According to ML-DFT-r2SCAN, Fr2U2W2O13 (P-1) has an energy separation between the two highest valence bands of 0.074 eV.